YbGe3B2 exhibits an ML-estimated electrical resistivity of 78 μΩ·cm.